Neural-network predictions for real and hypothetical materials

formula, space group, theory, predicted electronic band gap [eV]
InAs3O9, "R-3m, rhombohedral", ML-HSE06, 3.68